Ag5Sn [R32, rhombohedral] by ML-r²SCAN => phonon free energy Fph(1000 K) -543 meV/atom
RbKGeSe2S [C2/m] by ML-r2SCAN+rVV10 shifted to the HSE06 gap => lowest photon energy with direct absorption coefficient α_dir ≥ 1 μm⁻¹ 3.16 eV
TlErSe2 [R-3m, rhombohedral] by ML-r2SCAN+rVV10 and r2SCAN => total IR intensity 1002 km/mol
Sc8V4Fe2Ge2Ru [P-3m1] by ML-r²SCAN => spin polarization P at the Fermi energy -2 %